Compound, Symmetry, System, Functional, Result
Na4TiO4, P-1, -, ML-r2SCAN, "lattice contribution to the thermal conductivity at room temperature (directional average, single isotope per element, r2SCAN + BTE) 3.6 W/mK"
NdAl3(BO3)4, R32, -, ML-r2SCAN, "lattice contribution to the thermal conductivity at room temperature (directional average, single isotope per element, r2SCAN + BTE) 9.7 W/mK"
YAs4, P41212, -, ML-r2SCAN, "lattice contribution to the thermal conductivity at room temperature (directional average, single isotope per element, r2SCAN + BTE) 1.81 W/mK"
GeLi₃Se₂Te, P2₁/c, at 300 K, ML-r²SCAN+rVV10, isotope-pure lattice thermal conductivity (LTC) 1.45 W/mK
Ba3GeO5, P4/ncc, at 300 K, ML-r2SCAN, isotope-pure lattice thermal conductivity (LTC) 1.23 W/mK
CuO₁₄Sn₂Tb₂Te₂, P1̄, at 300 K, ML-r2SCAN, isotope-pure lattice thermal conductivity (LTC) 4.7 W/mK
GeO₈Ru₃, P2/m, temperature: 300, ML-r2SCAN, "lattice contribution to the thermal conductivity at room temperature (directional average, single isotope per element, r2SCAN + BTE) 35 W/mK"
Sr2ScSbO6, P21/c, at 300 K, ML-r2SCAN, isotope-pure lattice thermal conductivity (LTC) 3.7 W/mK
AlInMgTe₄, I4̄, temperature: 300, ML-r2SCAN, "lattice contribution to the thermal conductivity at room temperature (directional average, single isotope per element, r2SCAN + BTE) 3.8 W/mK"
La₂O₉Si₃, Pnma, at 300 K, ML-r2SCAN, isotope-pure lattice thermal conductivity (LTC) 2.20 W/mK
As₁₆Ca₁₁Si₉, Pmc2₁, at 300 K, ML-r2SCAN, isotope-pure lattice thermal conductivity (LTC) 2.10 W/mK
Cl₁₂NiSc₇, R3̄, temperature: 300, ML-r²SCAN+rVV10, "lattice contribution to the thermal conductivity at room temperature (directional average, single isotope per element, r2SCAN + BTE) 2.03 W/mK"
Mg₂S₃SeTe₂Zn₄, C2/m, -, ML-r²SCAN+rVV10, "lattice contribution to the thermal conductivity at room temperature (directional average, single isotope per element, r2SCAN + BTE) 7.3 W/mK"
Sr2SnSe3, Immm, -, ML-r2SCAN, "lattice contribution to the thermal conductivity at room temperature (directional average, single isotope per element, r2SCAN + BTE) 2.49 W/mK"
K₂Mg₃Te₄, Pm, at 300 K, ML-r²SCAN+rVV10, isotope-pure lattice thermal conductivity (LTC) 0.71 W/mK
O₆SeSi₂, P3̄1m, temperature: 300, ML-r2SCAN, "lattice contribution to the thermal conductivity at room temperature (directional average, single isotope per element, r2SCAN + BTE) 23.5 W/mK"